Be3SeTe2 (P3m1, No. 156) (temperature: 300) was studied in ML-r²SCAN+rVV10, where its mean lattice thermal conductivity with one isotope of each element at 300 K by the Boltzmann equation in r2SCAN equals 76 W/(m K). LaPt2SbAs (P4/nmm, No. 129) was studied in ML-DFT (r2SCAN), where its formation energy equals -1.01 eV per atom. Within ML-DFT (r2SCAN), Zr8Ac4BN3 (P-3m1, No. 164) is found to have a plasma frequency of 2.58 eV. Within ML-DFT (r2SCAN), La2Al2IrPt5Au (C2/m, No. 12) is found to have an estimated band gap of 0.00 eV.